# Predictions of a model fitted to DFT for possibly hypothetical materials

Calculations on a-Ta-Ti-Ga-O (cation ratio Ta:Ti:Ga = 69:21:10) with ML-r²SCAN+rVV10 (remark: a learned potential made the glass) yield a Young modulus of 94 GPa.

Calculations on amorphous Hf35La33Zr26Al6 oxynitride with 42% N with ML-r²SCAN+rVV10 (remark: a learned potential made the glass) yield a Young modulus of 115 GPa.

Calculations on amorphous Zr93Co7 oxynitride with 7% N with ML-r²SCAN+rVV10 (remark: a learned potential made the glass) yield a Young modulus of 140 GPa.

Calculations on amorphous Zn/Ge-doped SnO2 (15 cation % Zn and 9 cation % Ge) with ML-r²SCAN+rVV10 (remark: a learned potential made the glass) yield a Young modulus of 120 GPa.